Output of a DFT surrogate for possibly hypothetical materials (not simulated directly):

Sr4ZrIn2RuO11 [P21/c] by ML-r2SCAN shifted to the HSE06 gap => optical absorption edge at 10 μm⁻¹ (direct transitions only) 3.38 eV